At the ML-DFT (r2SCAN) level, Sc₅Si₄ (R3m, #160) (remark: without LO-TO splitting) shows a highest zone-center phonon of 375 cm-1. At the ML-DFT (r2SCAN) level, KRbV₂O₆ (R32, #155) (remark: without LO-TO splitting) shows a highest zone-center phonon of 989 cm-1. At the ML-PBEsol+U level, Fe₂₃O₃₂ (Cm, #8) (remark: without LO-TO splitting) shows a highest zone-center phonon of 668 cm-1. According to ML-DFT (r2SCAN), Rb3Zr2AgTe4Pd (Cmmm) (remark: without LO-TO splitting) has a highest zone-center phonon of 229 cm-1. At the ML-DFT (r2SCAN) level, La₂Nd₃Si₁₀Ag₁₀ (P4₃32, #212) (remark: without LO-TO splitting) shows a highest zone-center phonon of 403 cm-1. According to ML-r2SCAN+rVV10, CsPSeS2 (Immm) (remark: without LO-TO splitting) has a highest zone-center phonon of 650 cm-1. At the ML-r2SCAN+U level, SrNdGaO₄ (P1̄, #2) (remark: without LO-TO splitting) shows a highest zone-center phonon of 724 cm-1. According to ML-r2SCAN+U, BiSb7Mo4O24 (P1) (remark: without LO-TO splitting) has a highest zone-center phonon of 973 cm-1.